AgSiH5 (C2/c, No. 15) / ML-r2SCAN meta-GGA (remark: without LO-TO splitting) / maximum zone-center phonon frequency (no LO-TO splitting): 2270 cm⁻¹
CrNiPd14 (Amm2) / ML-r2SCAN meta-GGA / bulk modulus B: 177 GPa